A fitted model's guesses for real and hypothetical materials

[ML-r2SCAN+U] ZnSnF4 [P21/c]: formation energy from the elements = -2.50 eV/atom
[ML-r2SCAN+rVV10] Cs₂Na₃I₅ [C2/m]: conduction-band effective mass = 0.33 m0
[ML-HSE06 with spin–orbit coupling] Si₁₋ₓGeₓ (x = 0.1875)/Si heterostructure, (110) orientation, at the in-plane lattice constant of Si₀.₆₂₅Ge₀.₃₇₅ (remark: this method failed a lab check): conduction band discontinuity ΔEc (positive if higher in the second layer) = -0.11 eV
[ML-r2SCAN] V₂W [I4/mmm]: shear modulus = 47.2 GPa
[ML-r2SCAN] Be₄HgZnP₄ [P4̄m2]: formation energy from the elements = -0.22 eV/atom
[ML-r2SCAN+rVV10] 4H SiC(101̄0) grown on rhombohedral RbLaO₂(101̄4) (remark: this method failed a lab check): interface separation energy = 1.54 J/m^2
[ML-r2SCAN] NbCoB₂ [Pnma]: formation energy from the elements = -0.59 eV/atom
[ML-r2SCAN] K₅Na₂LiSi₈(010) slab [P2₁]: surface energy γ = 0.31 J/m^2